A fitted model's guesses (not first-principles results):

[ML-HSE06] rhombohedral AlPSeZn in R3m, rhombohedral, carbon substituting for phosphorus (remark: further charges may be stable): transition level above valence band (0/-1) = 0.08 eV